# Machine-learning estimates for materials that may not exist

With ML-HSE, we obtain for C substituting for P in RhSbP (space group P2₁/c) (remark: further charges may be stable) a charge-state transition level (0/-1) referenced to the VBM of 0.00 eV.
With ML-DD-RSH-CAM, we obtain for Co substituting for O in BaGeTeO₆ (space group P6̄c2) (remark: further charges may be stable) a charge-state transition level (0/-1) referenced to the VBM of 5.78 eV.
With ML-DD-RSH-CAM, we obtain for a F vacancy in SrY₂F₈ (space group C2/m) (remark: further charges may be stable) a charge-state transition level (0/-1) referenced to the VBM of 9.34 eV.
Calculations on an O-on-Sr antisite defect in SrZrO₃ (space group P6₃/mmc) with ML-r2SCAN with HSE06 band edges (remark: further charges may be stable) yield a charge-state transition level (0/-1) referenced to the VBM of 1.46 eV.
Calculations on Pb substituting for Bi in Bi₂Al₄O₉ (space group Pbam) with ML-DD-RSH-CAM (remark: further charges may be stable) yield a charge-state transition level (0/-1) referenced to the VBM of 1.76 eV.
Calculations on a Te vacancy in AgAlTeS (space group I2₁2₁2₁) with ML-DD-RSH-CAM (remark: further charges may be stable) yield a charge-state transition level (0/-1) referenced to the VBM of 1.78 eV.
Calculations on a B vacancy in InAl₂BS₆ (space group P3₁) with ML-HSE (remark: further charges may be stable) yield a charge-state transition level (0/-1) referenced to the VBM of 1.31 eV.
With ML-DD-RSH-CAM, we obtain for a S vacancy in AgMg₂AlS₄ (space group I4̄2m) (remark: further charges may be stable) a charge-state transition level (0/-1) referenced to the VBM of 4.12 eV.
Calculations on Li on Mg's site in MgAl2O4 (space group Cmcm) with ML-r2SCAN with HSE06 band edges (remark: further charges may be stable) yield a charge-state transition level (0/-1) referenced to the VBM of 1.52 eV.
With ML-HSE, we obtain for F on S's site in Cu2B2SeS3 (space group C2) (remark: further charges may be stable) a charge-state transition level (0/-1) referenced to the VBM of 2.00 eV.
With ML-HSE, we obtain for Ti on Nb's site in Ag3NbS4 (space group P-43m) (remark: further charges may be stable) a charge-state transition level (0/-1) referenced to the VBM of 0.28 eV.
With ML-r2SCAN+rVV10 with HSE06 band edges, we obtain for Dy substituting for Au in Au₃TaTe₄ (space group P4̄3m) (remark: further charges may be stable; 4f levels left out) a charge-state transition level (0/-1) referenced to the VBM of 1.34 eV.
With ML-HSE, we obtain for a Sn vacancy in In₄SnSe₄ (space group Pa3̄) (remark: further charges may be stable) a charge-state transition level (0/-1) referenced to the VBM of 1.01 eV.
With ML-r2SCAN+rVV10 with HSE06 band edges, we obtain for Ge on Ti's site in ZnTiSb2 (space group I-42d) (remark: further charges may be stable) a charge-state transition level (0/-1) referenced to the VBM of 0.97 eV.
Calculations on Be substituting for B in InBS₃ (space group Cmc2₁) with ML-r2SCAN+rVV10 with HSE06 band edges (remark: further charges may be stable) yield a charge-state transition level (0/-1) referenced to the VBM of 0.47 eV.
With ML-r2SCAN with HSE06 band edges, we obtain for Ti substituting for La in La₂Ag₂O₂TeSe (space group P4mm) (remark: further charges may be stable) a charge-state transition level (0/-1) referenced to the VBM of 1.96 eV.
With ML-r2SCAN with HSE06 band edges, we obtain for Mg substituting for Gd in GdAl₃N₄ (space group Pmn2₁) (remark: further charges may be stable) a charge-state transition level (0/-1) referenced to the VBM of 0.79 eV.
Calculations on Hf on Ra's site in Ra2Al2Hf2O9 (space group Pbcn) with ML-r2SCAN with HSE06 band edges (remark: further charges may be stable) yield a charge-state transition level (0/-1) referenced to the VBM of 5.47 eV.
With ML-DD-RSH-CAM, we obtain for Sc on Sb's site in ScSbO4 (space group P21/c) (remark: further charges may be stable) a charge-state transition level (0/-1) referenced to the VBM of 1.75 eV.
With ML-HSE, we obtain for N substituting for S in Tl₃Al₇S₁₂ (space group P2₁) (remark: further charges may be stable) a charge-state transition level (0/-1) referenced to the VBM of 0.71 eV.
With ML-HSE, we obtain for N on O's site in Sr2LaSbO6 (space group Fm-3m) (remark: further charges may be stable) a charge-state transition level (0/-1) referenced to the VBM of 2.07 eV.
Calculations on Fe substituting for Ti in Zr₃TiSn₄O₁₂ (space group Pm) with ML-r2SCAN with HSE06 band edges (remark: further charges may be stable) yield a charge-state transition level (0/-1) referenced to the VBM of 0.83 eV.
With ML-DD-RSH-CAM, we obtain for Be vacancy in MgZn2BeS4 (space group Pc) (remark: further charges may be stable) a charge-state transition level (0/-1) referenced to the VBM of 1.65 eV.
Calculations on F substituting for O in inverse spinel MgGa₂O₄ (space group P4₁22) with ML-HSE (remark: further charges may be stable) yield a charge-state transition level (0/-1) referenced to the VBM of 4.81 eV.
Calculations on Cr substituting for Ga in GaAl₇O₁₂ (space group R3̄) with ML-r2SCAN with HSE06 band edges (remark: further charges may be stable) yield a charge-state transition level (0/-1) referenced to the VBM of 6.24 eV.
Calculations on a B vacancy in Be₉Hg₂B₂Te₃P₂S₈ (space group Cm) with ML-HSE (remark: further charges may be stable) yield a charge-state transition level (0/-1) referenced to the VBM of 0.66 eV.
With ML-DD-RSH-CAM, we obtain for an As vacancy in CaSiAs₂ (space group I4̄2d) (remark: further charges may be stable) a charge-state transition level (0/-1) referenced to the VBM of 0.85 eV.
Calculations on Zn substituting for La in BaLa₂PtO₅ (space group P4/mbm) with ML-r2SCAN with HSE06 band edges (remark: further charges may be stable) yield a charge-state transition level (0/-1) referenced to the VBM of 0.57 eV.
With ML-r2SCAN+rVV10 with HSE06 band edges, we obtain for N substituting for S in Nb₂RuS₆ (space group Cm) (remark: further charges may be stable) a charge-state transition level (0/-1) referenced to the VBM of 0.27 eV.
Calculations on C substituting for As in CdAs₂ (space group I4₁22) with ML-r2SCAN+rVV10 with HSE06 band edges (remark: further charges may be stable) yield a charge-state transition level (0/-1) referenced to the VBM of 0.18 eV.
With ML-r2SCAN with HSE06 band edges, we obtain for Bi substituting for P in LaSi₂P₆ (space group Cmc2₁) (remark: further charges may be stable) a charge-state transition level (0/-1) referenced to the VBM of 1.26 eV.